Estimated by a model fitted to DFT

diamond cubic Si (Fd-3m), Pt_Si substitution paired with interstitial copper by ML-estimated HSE06 => binding energy (positive if they attract) (Pt_Si(-1) + Cu_i(0) → Pt_Si–Cu_i(-1)) 1.05 eV
beta-Si3N4, selenium atom occupying a nitrogen site paired with a titanium atom occupying a silicon site by ML-HSE06 => equilibrium binding energy at the valence band's top 0.18 eV
baddeleyite (ZrO2), Ba at a Zr site next to Ti substituting for Zr by ML-predicted HSE06 => fixed-charge binding energy for Ba_Zr(-2) + Ti_Zr(0) → Ba_Zr–Ti_Zr(-2) 0.68 eV
monoclinic HfO2, nearest-neighbor pair of a tantalum atom occupying a hafnium site and substitutional beryllium on the hafnium sublattice by ML-HSE06 => complex binding energy with E_F at the conduction band's bottom -0.13 eV
corundum (Al2O3), nearest-neighbour configuration of Fe at a site normally held by Al and La substituting for Al by estimated HSE06 => defect-pair binding energy for Fe_Al(0) + La_Al(0) → Fe_Al–La_Al(0) 0.31 eV
InGaZnO4 (P2/m), substitutional sulfur on the oxygen sublattice next to a gallium vacancy, an ordered alloy by ML-predicted HSE06 => binding energy associated with S_O(+2) + v_Ga(0) → S_O–v_Ga(+2) 4.97 eV
rutile SnO2 (P42/mnm), Al on Sn's site next to Ba on Sn's site by ML-estimated HSE06 => complex binding energy for total charge 0 1.48 eV
zircon-type hafnium(IV) silicate, interstitial hydrogen complexed with interstitial vanadium by ML-HSE06 hybrid DFT => Eb (EF at the VBM, positive = bound) -0.98 eV
zinc-blende InP, first-neighbour pair formed by the Re_In substitutional defect and substitutional C on the In site by estimated HSE06 => binding energy (positive if they attract) (Fermi level at the valence band's top) -0.15 eV
hexagonal GaN, boron on the gallium site paired with tellurium replacing a nitrogen atom by ML-estimated HSE06 => binding energy for B_Ga(0) + Te_N(+1) → B_Ga–Te_N(+1) 1.21 eV
β-Ga2O3, nearest-neighbor pair of Se on the O site and a N atom occupying an O site by surrogate HSE06 => pair binding energy at total charge +5 -0.22 eV
4H-SiC, Al on C's site next to interstitial Mn by ML-predicted HSE06 => energy gain upon Al_C(-1) + Mn_i(+1) → Al_C–Mn_i(0) 1.29 eV
bulk 2H-WSe2, Lu on the W sublattice next to Al at a site normally held by W by estimated HSE06 => pair binding energy at total charge -3 -0.21 eV
rutile TiO2, As on Ti's site next to a vacancy of Ti by surrogate HSE06 => E_B (neutral) 1.82 eV
zinc-blende CdTe (F-43m), Br on Te's site next to Mn on Cd's site by ML-HSE06 => defect-pair binding energy for Br_Te(+1) + Mn_Cd(-1) → Br_Te–Mn_Cd(0) 0.65 eV
germanium, single As atom replacing Ge as a nearest neighbour of Te on the Ge sublattice by estimated HSE06 => stabilization energy of the pair in As_Ge(+1) + Te_Ge(+2) + 2 e⁻ → As_Ge–Te_Ge(+1) 0.29 eV